Values estimated by a neural network for materials that may not exist (not calculations)

Within ML-DFT (r2SCAN), tetragonal Fe9PdSn2 (space group I4/mmm) is found to have a log moment slope with log volume of 0.56.
monoclinic LaCu2AgS3 (space group P21/c) was studied in ML-DFT (r2SCAN), where its transverse sound speed equals 2.05 km/s.
Within ML-DFT (r2SCAN), hexagonal BaZnGe (space group P63/mmc) is found to have a Debye temperature of the mean phonon frequency of 216 K.
MnMgGa (space group P63/mmc) was studied in ML-DFT (r2SCAN), where its zero point energy equals 32.5 meV/atom.